amorphous Al86Hf14 oxynitride with 9% N | ML-r²SCAN+rVV10 (remark: a learned potential made the glass) | density 4.36 g/cm³
melt-quenched amorphous ZrTaSi (atomic ratio Zr:Ta:Si = 66:14:20) | ML-DFT-r2SCAN (remark: a learned potential made the glass) | density 7.36 g/cm³